Surrogate-model predictions

NbIr (101) (P4/mmm)/GeTe (11-20) (R3m) stack
functional: ML-estimated r2SCAN+rVV10
remark: this method failed a lab check: work of separation
separation work: 2.1 J/m²